At the ML-hybrid DFT (HSE06) level, PtNa2O3 (space group No. 12) shows a predicted smallest direct gap including spin–orbit coupling (SOC) of 3.48 eV.
At the ML-hybrid DFT (HSE06) level, Be2CuLi2F8 (space group No. 166) shows a predicted smallest direct gap including spin–orbit coupling (SOC) of 4.56 eV.
At the ML-hybrid DFT (HSE06) level, AuTlRb2S4 (space group No. 38) shows a predicted smallest direct gap including spin–orbit coupling (SOC) of 2.22 eV.
At the ML-hybrid DFT (HSE06) level, Ru2Ga6In4Mn3I40 (space group No. 1) shows a predicted smallest direct gap including spin–orbit coupling (SOC) of 1.40 eV.
At the ML-hybrid DFT (HSE06) level, Ac3O4At (space group P4/mmm) shows a predicted smallest direct gap including spin–orbit coupling (SOC) of 3.15 eV.
At the ML-DFT (r2SCAN) level, AlSc3(BO3)4 (space group Cc) shows a predicted smallest direct gap including spin–orbit coupling (SOC) of 4.79 eV.
At the ML-hybrid DFT (HSE06) level, CdTlBrCl2 (space group No. 63) shows a predicted smallest direct gap including spin–orbit coupling (SOC) of 3.88 eV.
According to ML-r2SCAN+rVV10, Sc3S4Br (space group Pnma) has a predicted smallest direct gap including spin–orbit coupling (SOC) of 1.91 eV.
At the ML-r2SCAN+rVV10 level, Tl2CsAtF2 (space group No. 11) shows a predicted smallest direct gap including spin–orbit coupling (SOC) of 2.32 eV.
According to ML-hybrid DFT (HSE06), Bi9Mg9ThSr3 (space group No. 176) has a predicted smallest direct gap including spin–orbit coupling (SOC) of 0.34 eV.
According to ML-r2SCAN+rVV10, CdRb2I4 (space group No. 11) has a predicted smallest direct gap including spin–orbit coupling (SOC) of 2.99 eV.
According to ML-DFT (r2SCAN), Cr2AgLaO8 (space group No. 164) has a predicted smallest direct gap including spin–orbit coupling (SOC) of 2.05 eV.
At the ML-hybrid DFT (HSE06) level, In3Nb3O12B2 (space group No. 189) shows a predicted smallest direct gap including spin–orbit coupling (SOC) of 1.97 eV.
At the ML-DFT (r2SCAN) level, SbS(PS4) (space group Pm) shows a predicted smallest direct gap including spin–orbit coupling (SOC) of 1.57 eV.
At the ML-GW (G₀W₀@r2SCAN) level, BaCd2OsH8 (space group P42/mmc) shows a predicted smallest direct gap including spin–orbit coupling (SOC) of 3.23 eV.
According to ML-hybrid DFT (HSE06), Cs2H4TeO6 (space group No. 15) has a predicted smallest direct gap including spin–orbit coupling (SOC) of 4.90 eV.
According to ML-GW (G₀W₀@r2SCAN), DyGa3O6 (space group P-1) (remark: 4f levels left out) has a predicted smallest direct gap including spin–orbit coupling (SOC) of 5.43 eV.
According to ML-hybrid DFT (HSE06), CuCs5Sb2 (space group No. 80) has a predicted smallest direct gap including spin–orbit coupling (SOC) of 1.52 eV.
According to ML-DFT (r2SCAN), Co4Hf3Sb4 (space group No. 2) has a predicted smallest direct gap including spin–orbit coupling (SOC) of 0.37 eV.
According to ML-hybrid DFT (HSE06), Ra6Li4Er6Ta2O21 (space group P3m1) (remark: 4f levels left out) has a predicted smallest direct gap including spin–orbit coupling (SOC) of 1.48 eV.
At the ML-hybrid DFT (HSE06) level, CsLiU2P6O22 (space group P21/c) shows a predicted smallest direct gap including spin–orbit coupling (SOC) of 3.70 eV.
At the ML-hybrid DFT (HSE06) level, CsGe4S3Br (space group No. 64) shows a predicted smallest direct gap including spin–orbit coupling (SOC) of 1.87 eV.
At the ML-DFT (r2SCAN) level, MgZnPtO4 (space group P4122) shows a predicted smallest direct gap including spin–orbit coupling (SOC) of 2.20 eV.
At the ML-DFT (r2SCAN) level, La16Si23CO72 (space group No. 8) shows a predicted smallest direct gap including spin–orbit coupling (SOC) of 4.80 eV.
At the ML-hybrid DFT (HSE06) level, V8AlLu7O32 (space group No. 43) shows a predicted smallest direct gap including spin–orbit coupling (SOC) of 4.36 eV.
At the ML-r2SCAN+rVV10 level, Zn7Tl15Ge7HS29 (space group No. 43) shows a predicted smallest direct gap including spin–orbit coupling (SOC) of 1.87 eV.
According to ML-GW (G₀W₀@r2SCAN), SnCu2In2ZrS8 (space group No. 1) has a predicted smallest direct gap including spin–orbit coupling (SOC) of 1.08 eV.
According to ML-r2SCAN+rVV10, Ge9H12BClO5 (space group No. 2) has a predicted smallest direct gap including spin–orbit coupling (SOC) of 2.85 eV.
According to ML-r2SCAN+rVV10, CdCs2IBr3 (space group No. 15) has a predicted smallest direct gap including spin–orbit coupling (SOC) of 3.37 eV.
At the ML-GW (G₀W₀@r2SCAN) level, Ca2V2O3 (space group C2/m) shows a predicted smallest direct gap including spin–orbit coupling (SOC) of 1.38 eV.
At the ML-hybrid DFT (HSE06) level, PaRbS3 (space group No. 221) shows a predicted smallest direct gap including spin–orbit coupling (SOC) of 1.89 eV.
According to ML-r2SCAN+rVV10, Au2TlRbI4 (space group No. 23) has a predicted smallest direct gap including spin–orbit coupling (SOC) of 2.28 eV.